{"compound": "amorphous Si69Zr31 oxynitride with 30% N", "method": "ML-r2SCAN+rVV10", "remark": "a learned potential made the glass", "formation energy [eV/atom]": -2.5}